Values estimated by a neural network for known or invented materials.

Calculations on RhFeZn₁₀La (I4mm) with ML-r²SCAN yield a cohesive energy with SOC of 2.42 eV atom⁻¹.
With ML-r²SCAN, we obtain for AlZn₂Ir₂PdZr₃ (Amm2) a cohesive energy with SOC of 5.27 eV atom⁻¹.
With ML-r²SCAN, we obtain for AuNbZr₂ (P4/mmm) a cohesive energy with SOC of 5.58 eV atom⁻¹.
With ML-r²SCAN, we obtain for Mn6Al3Fe11Au2 (Cmmm) a cohesive energy with SOC of 4.06 eV atom⁻¹.
With ML-r²SCAN, we obtain for Mg₂LaSiGe (I4mm) a cohesive energy with SOC of 3.67 eV atom⁻¹.
With ML-r²SCAN, we obtain for AuRh₄Si₂₂ (Ama2) a cohesive energy with SOC of 4.86 eV atom⁻¹.
Calculations on Mo₂AlTiGe₂ (P4mm) with ML-r²SCAN yield a cohesive energy with SOC of 4.84 eV atom⁻¹.
With ML-r²SCAN, we obtain for Ga₄PtCo₃Sr₂ (P1) a cohesive energy with SOC of 3.73 eV atom⁻¹.